Surrogate-model predictions

* P-3m1 TiTe2(0001) on Pm-3m Ti3InN(111): ML-r²SCAN+rVV10 ideal work of separation 1.47 J m-2
* CdCl2(0001) (R-3m) on a NaCl(100) (Fm-3m) substrate: ML-r²SCAN+rVV10 ideal work of separation 0.17 J m-2
* PbTiO3(100) (P4mm) on a SrSb2O6(10-11) (P-31m) substrate: ML-r²SCAN+rVV10 ideal work of separation 1.2 J m-2
* Ti5Si3(10-10) (P63/mcm) on a CuInTe2(110) (I-42d) substrate: ML-r²SCAN+rVV10 (remark: this method failed a lab check: work of separation) ideal work of separation 2.14 J m-2
* ZrGe(001) (Pnma) on a Ge(111) (Fd-3m) substrate: ML-r²SCAN+rVV10 (remark: this method failed a lab check: work of separation) ideal work of separation 2.29 J m-2
* ScPt3(110) (Pm-3m) on a PaIr3(110) (Pm-3m) substrate: ML-r²SCAN+rVV10 ideal work of separation 5.58 J m-2
* CaF2(111) (Fm-3m) on a GeSb2Te4(0001) (R-3m) substrate: ML-r²SCAN+rVV10 ideal work of separation 0.22 J m-2
* Ni(110) (Fm-3m) on a BiVO4(11-1) (C2/c) substrate: ML-r²SCAN+rVV10 (remark: this method failed a lab check: work of separation) ideal work of separation 1.39 J m-2
* ScSi(001) (Cmcm) on an Al6Ge5(10-11) (R-3c) substrate: ML-r²SCAN+rVV10 (remark: this method failed a lab check: work of separation) ideal work of separation 2.09 J m-2
* SnF4(001) (I4/mmm) on a SnO(001) (P4/nmm) substrate: ML-r²SCAN+rVV10 ideal work of separation 0.39 J m-2
* P4/mmm NbRu(101) on P63/mmc MoTe2(0001): ML-r²SCAN+rVV10 (remark: this method failed a lab check: work of separation) ideal work of separation 1.38 J m-2
* Ni2B(101) (I4/mcm) on a Ta(111) (Im-3m) substrate: ML-r²SCAN+rVV10 ideal work of separation 5.13 J m-2